Wherever a method is named below, the value is a machine-learned estimate of what it would give, not a calculation or measurement. Some random noise has been added.

In the ML-predicted r2SCAN+rVV10 description of CuPd(110)/RuO2(100) (rutile structure) with 7.2e14 atoms/cm² of S between film and substrate (remark: this method has passed no lab check, and failed one on pairs that react), the interfacial work of separation is 0.9 J/m2.
If ML-predicted r2SCAN is used for the Pb(001)-on-C40-type TaSi2(11-21) interface carrying F at a coverage of 1.00 ML (remark: not checked against measurements), the resulting relaxed work of adhesion is about 0.35 J/m².
This section concerns the interface between Pb(001) and molybdenum disilicide-type WSi2(110) containing an amount of B equivalent to 1/3 ML (remark: this method has passed no lab check, and failed one on pairs that react), whose relaxed work of adhesion in ML-predicted r2SCAN+rVV10 is about 1.6 J/m².
For the Cr(110)/CrB-type YSi(111) interface with Cl at a dose of 4.8e14 cm^-2 (remark: this method has passed no lab check, and failed one on pairs that react), the ML-predicted r2SCAN+rVV10 relaxed interfacial work of separation is 1.4 J/m2.
If ML-predicted r2SCAN+rVV10 is used for Ir(001) on Al2O3(100) (β-gallia structure) with N at a dose of 3.1e14 cm^-2 between them (remark: this method failed a lab check: a work of adhesion's change between two substrates), the resulting work of separation is 1.0 J/m².
For reference, the ML-predicted r2SCAN+rVV10 film-substrate work of separation (including relaxation, with the impurity remaining on the surface where it is more stable) for Ag(111)/Mo-ended Mo3Si(001) (A15 structure) with 2.8 Zr atoms per square nanometre between film and substrate (remark: this method has passed no lab check, and failed one on pairs that react) is 2.43 J/m².
The interfacial work of separation for Ru(0001) bonded to B-type pentoxide-type Nb2O5(111) with 7.9e14 S atoms per square centimetre in between (remark: this method failed a lab check: a work of adhesion's change between two substrates), according to ML-predicted r2SCAN+rVV10, is 0.3 J/m².
Turning to the Rh(111)/KBr(001) (rock salt structure) interface after the addition of O impurities at 4.1e14 cm⁻² (remark: not checked against measurements), the ML-predicted r2SCAN relaxed separation work amounts to 0.33 J/m2.
Our ML-predicted r2SCAN+rVV10 estimate of the work of separation (relaxed, with the impurity staying on whichever surface gives the lower energy) for an overlayer of Sb(0001) on ilmenite-type MgTiO3(10-14) with a sheet density of 3.3e14 Mg atoms per cm² at the buried interface (remark: this method failed a lab check: a work of adhesion's change between two substrates) is 0.8 J/m2.
At the ML-predicted r2SCAN level, the relaxed adhesion energy (work per area to split the interface, minimized over which surface keeps the impurity) for Bi(0001) deposited over 1.3e15 Cr atoms per square centimetre on V-ended 211 MAX-type V2AlC(0001) (remark: not checked against measurements) is about 2.3 J/m².
We report the ML-predicted r2SCAN relaxed work of adhesion for Cu(111) on Ru-ended RuSi(111) (caesium chloride structure) with 9.8 atoms of N per square nanometre between them (remark: not checked against measurements) as 1.99 J/m².
What does ML-predicted r2SCAN+rVV10 give for the relaxed interfacial work of separation of the Mo(110)/TaN(001) (rock salt structure) stack with an amount of Mg equivalent to 0.14 ML between the layers (remark: this method has passed no lab check, and failed one on pairs that react)? 2.8 J/m2.
Result for CaF2(111) (fluorite structure) coated with Ni(001), with 5.6 P atoms per square nanometre at the boundary (remark: not checked against measurements), ML-predicted r2SCAN level, impurity-modified work of separation: 0.1 J/m².
ML-predicted r2SCAN predicts the relaxed separation work for the Al3Sc(111)-on-C49-type TiSi2(010) interface carrying an amount of Al equivalent to 0.25 ML (remark: not checked against measurements) to be 1.65 J/m2.
If ML-predicted r2SCAN is used for TiN(001) on MoSi2(001) (molybdenum disilicide structure) with a sheet density of 7.3e14 H atoms per cm² between them (remark: not checked against measurements), the resulting work of separation after relaxation is about 1.12 J/m².
Using ML-predicted r2SCAN, we find that the work of separation for an interface holding H impurities at 6.1e14 cm⁻² between Au(001) and Ta2B(101) (CuAl2 structure) (remark: not checked against measurements) is about 2.26 J/m2.
Note on an interface holding C at an areal density of 7.9 nm^-2 between Ru(0001) and BiOCl(001) (matlockite structure) (remark: this method failed a lab check: a work of adhesion's change between two substrates): work of separation (relaxed separated slabs minus the joined interface, per unit area, with the impurity on its preferred side) with ML-predicted r2SCAN+rVV10 is 0.19 J/m².
